Estimates from a network trained on simulations for real and hypothetical materials

According to ML-r2SCAN+D3, glassy Sb-As (45 at.% As, balance Sb) (remark: a learned potential made the glass) has a form. energy of 0.00 eV/atom. According to ML-r2SCAN, a (11-2)-oriented Ba2AgMoO6 surface [C2/m] has an E_surf of 0.62 J/m². According to ML-r2SCAN+rVV10, Sr16Po7SeBr16 [P-3m1] has a CBM effective mass of 0.48 m_0. At the ML-r2SCAN level, glassy Co-B-Si-Fe (23 at.% B, 18 at.% Si and 17 at.% Fe, balance Co) (remark: a learned potential made the glass) shows an energy of formation from the elements of -0.10 eV/atom. According to ML-G0W0 with spin-orbit coupling, Li4La3AsF16 [P-4] has an estimated E_g of 8.68 eV. According to ML-r2SCAN with HSE06 band edges, a Ti vacancy in LaRhTiO6 [C2] (remark: further charges may be stable) has a donor level (+/0) above E_v of 0.82 eV. At the ML-HSE06 level, Cu5PbO4(ScO3)2 [Ima2] shows an estimated E_g of 1.90 eV. At the ML-r2SCAN+rVV10 level, Cs6AgCl5 [C2/m] (at 300 K) shows a κ_L (isotopically pure) of 0.68 W m⁻¹ K⁻¹. At the ML-r2SCAN level, Fe and Si on each other's sites in Fe3Si [Pm-3m] (charge: 0) shows a site-exchange energy for two neighboring atoms of 1.36 eV. At the ML-r2SCAN level, SrCuSn [P-6m2] shows a bare plasma frequency ω_pl of 4.57 eV. At the ML-r2SCAN+rVV10 level, glassy silicon zinc tin oxide (Si0.62Zn0.21Sn0.17O1.79) (remark: a learned potential made the glass) shows a Young's modulus (Y) of 71 GPa. According to ML-r2SCAN, a (01-11)-oriented CaAl2SiN4 surface [P3_121] has an E_surf of 2.20 J/m². According to ML-r2SCAN, BaGaF5 [P2_12_12_1] has a static relative permittivity of 8.8. According to ML-r2SCAN, Si$_{0.68}$Y$_{0.17}$Sc$_{0.15}$O$_{x}$N$_{y}$ glass (N/(N+O) = 0.05) (remark: a learned potential made the glass) has an estimated gap with tail states of 4.05 eV. According to ML-r2SCAN+rVV10 with HSE06 band edges, monolayer SnS on TiTe2 (remark: this method failed a lab check) has a barrier height Φ_Bn of 1.72 eV. At the ML-r2SCAN level, Ru in Pd at 550 K shows a free energy of solute segregation to grain boundaries of -0.17 eV. According to ML-r2SCAN+rVV10 with HSE06 band edges, P6_3/mmc AgCoO2(10-12) with a Fm-3m NiSi2(110) overlayer (remark: this method failed a lab check) has a barrier height Φ_Bn of 1.10 eV. According to ML-r2SCAN, Ac3Y2Ge5B5O25 [P2_1] has a static relative permittivity of 11.1. According to ML-r2SCAN, Sc32Ga16Ag7Ru7 [P4/mmm] has a formation enthalpy of -0.59 eV/atom. According to ML-r2SCAN+U, MgMnMo2O8 [C2/m] (at 300 K) has a κ_L (isotopically pure) of 2.64 W m⁻¹ K⁻¹. At the ML-r2SCAN level, a (01-15)-oriented CaNb2O surface [R-3m] shows an E_surf of 1.17 J/m². According to ML-r2SCAN+rVV10, VOCl3 in bilayer form (remark: this method failed a lab check) has a work of separation of 0.172 J/m². At the ML-r2SCAN+rVV10 level, C4H16As2N2O8 [P2_1/c] shows a bulk modulus K of 23.4 GPa. According to ML-r2SCAN, KTlSe3 [Cmc2_1] has a static relative permittivity of 14.9.